Approximate values from a learned model for real and hypothetical materials (not calculations)

BiScO3 in R3c, at 300 K; ML-DFT-r2SCAN; isotopically pure κ_ph: 3.4 W/(m·K)
TiCoIn in Cmcm; ML-DFT-r2SCAN; bulk modulus: 116 GPa
hexagonal aluminum in P63/mmc, dilute In solute; ML-DFT-r2SCAN; enthalpy of solution from the pure element: 0.86 eV
tetragonal As5Sb4 in I4/m, arsenic diffusion via vacancies, path: the easiest; ML-r2SCAN on a learned potential's paths; migration energy barrier: 0.86 eV
melt-quenched amorphous ZnO-ZrO2-B2O3 (34.6 mol% ZrO2 and 4.7 mol% B2O3, balance ZnO); ML-r2SCAN+rVV10 (remark: a learned potential made the glass); energy of formation: -2.50 eV atom⁻¹
monoclinic Na2Ag2ThSe4 in C2/m, neutral vacancy on the silver sublattice, Ag-rich conditions; ML-DFT-r2SCAN; formation energy E_f: 0.79 eV
melt-quenched amorphous Si0.49Y0.42Al0.09O0.87N0.58; an ML model of a learned potential; ρ_mass: 3.98 g/cm³
rhombohedral Sc3YO6 in R-3; ML-DFT-r2SCAN; bulk modulus: 168 GPa
monoclinic KCuHfSe3 in P21/m, (001) face; ML-DFT-r2SCAN; ionization energy: 4.32 eV
ML phosphorene supported on Sb(01-12); ML-r2SCAN+rVV10 with HSE06 band edges (remark: this method failed a lab check); barrier height Φ_Bn: 0.50 eV
tetragonal hafnium germanate in I-4m2; ML-r2SCAN+rVV10; rigidity modulus: 78 GPa
HfGeTe4(010) (Cmc21) grown on W(110) (Im-3m); ML-r2SCAN+rVV10 (remark: this method failed a lab check); work of separation W_sep: 1.71 J/m^2
hexagonal Mg5Au3 in P-62m; ML-DFT-r2SCAN; plasma frequency ω_p: 5.83 eV
MgSe(100) (Fm-3m) grown on 4H SiC(11-20); ML-r2SCAN+rVV10 (remark: this method failed a lab check); work of separation W_sep: 1.56 J/m^2
monoclinic BaSc2Se4 in P2/m; ML-DFT-r2SCAN; ε_s: 16.8
largely disordered CuHf/a-Al2O3 gate stack; ML-DFT-r2SCAN (remark: a learned potential made the glass; this method failed a lab check); eWF: 3.67 eV